Estimates, from a fitted model

Ce₄FeZn is associated with an ML-estimated elastic constant C11 of 51 GPa.